# Predictions of a model fitted to DFT (not simulated directly)

Q: What does ML-r2SCAN+rVV10 give for glassy In2O3-La2O3-WO3 (14.2 mol% La2O3 and 11.3 mol% WO3, balance In2O3) (remark: a learned potential made the glass)?
A: The E is 96 GPa.

Q: What does ML-r2SCAN+rVV10 give for glassy Si0.61Mg0.3Ge0.09O1.24N0.31 (remark: a learned potential made the glass)?
A: The E is 108 GPa.

Task: estimate the ML-r2SCAN+rVV10 result for glassy Si0.22C0.58N0.17H0.03 (2.781 g/cm3) (remark: a learned potential made the glass).
Answer: E 279 GPa

Q: What does ML-r2SCAN+rVV10 give for glassy Ta2O5-ZrO2-HfO2 (33.3 mol% Ta2O5 and 24 mol% HfO2, balance ZrO2) (remark: a learned potential made the glass)?
A: The E is 114 GPa.